## I-42d CuAlSe2(110) on P-4m2 AlGaAs2(112) [zincblende (110)]
ML-r²SCAN+rVV10 with HSE06 band edges results
valence offset (film less substrate): -0.48 eV

## Zn0.8125Cd0.1875Se0.3125Te0.6875/InxAl1−xP (x = 0.75) heterojunction, (110) orientation, at the in-plane lattice constant of InAs
ML-HSE06 with spin–orbit coupling results
remark: this method failed a lab check
hole barrier from the first layer into the second: 0.09 eV

## Mo5Si3/Ge (100) Schottky junction
ML-r²SCAN with HSE06 band edges results
remark: this method failed a lab check
electron barrier: 0.62 eV

## BaxSr1−xTiO3 (x = 0.5)/NaSbO3 heterojunction, (001) orientation, at the in-plane lattice constant of SrSnO3
an ML model of a dielectric-dependent hybrid with spin–orbit coupling results
remark: this method failed a lab check
hole barrier from the first layer into the second: 0.82 eV

## AlAs [F-43m], interstitial Al, in the growth that favours it most
ML-r²SCAN with HSE06 band edges results
remark: further charges may be stable
formation energy with Fermi level in mid gap: 2.93 eV

## ScBi15O24 [Pm]
ML-HSE results
predicted band gap: 2.71 eV

## ML HfS2/NbSe2
ML-r²SCAN+rVV10 with HSE06 band edges results
remark: this method failed a lab check
electron barrier: 0.83 eV

## rock salt-type SrO (110) with a CoAl (110) overlayer
ML-r²SCAN+rVV10 results
remark: this method failed a lab check
work of separation: 1.49 J/m²